# Surrogate-model predictions for materials that may not exist

Calculations on a (116)-oriented surface of B14Ho4Ni [P4/mnc] with ML-r²SCAN yield a work function of 3.9 eV. With ML-GGA-PBEsol, we obtain for a (2-1-12)-oriented surface of Al42Si9Sn7V [P-31m] a work function of 4.2 eV. Calculations on non-crystalline Sn30.3Zn2.4Al1.7O65.6 with ML-r2SCAN+rVV10 (remark: a learned potential made the glass) yield a density of 6.4 g/cm³. Calculations on Ra2PtPuO6 [Fm-3m] (at 300 K) with ML-r²SCAN yield an isotopically pure lattice thermal conductivity of 6 W/(m K). Calculations on AgAu2Ca2GaLa2 [C2/m] with ML-r²SCAN yield a phonon-limited resistivity at 300 K of 97 μΩ cm. With ML-r2SCAN+U, we obtain for Sr7Ca2Mn3V2O20 [R-3m] a shear modulus of 62 GPa. Calculations on a neutral N vacancy in Zr3Re10N20 [Pnnm] (N-rich) with ML-r²SCAN yield a defect formation energy of 0.5 eV. Calculations on BiS2 [P-1] with ML-r²SCAN yield a mean electron mass of 0.4 m_e.